Values estimated by a neural network for possibly hypothetical materials:

| Crystal | Method | Schottky barrier height for electrons [eV] |
|---|---|---|
| interface between Al (111) and corundum-structured In₂O₃ (112̄0) | ML-r²SCAN+rVV10 with HSE06 band edges | -0.7 |
| interface between Fe (110) and NaF (001) | ML-r²SCAN+rVV10 with HSE06 band edges | 3.4 |
| Ta(110) on CuAlO2(01−12) (delafossite structure) | ML-r²SCAN+rVV10 with HSE06 band edges | 1.8 |
| interface between Sb (0001) and ZnAl₂O₄ (001) | ML-r²SCAN+rVV10 with HSE06 band edges | 3.0 |
| interface between CuPd (110) and 4H-structured SiC (112̄0) | ML-r²SCAN+rVV10 with HSE06 band edges | 1.7 |
| interface between Ca (001) and Si₂N₂O (010) | ML-r²SCAN+rVV10 with HSE06 band edges | 3.1 |
| interface between Rh (111) and La₂SiO₅ (1̄01) | ML-r²SCAN+rVV10 with HSE06 band edges | 3.2 |
| interface between Tl (0001) and TiO2-terminated BaTiO₃ (001) | ML-r²SCAN+rVV10 with HSE06 band edges | 0.0 |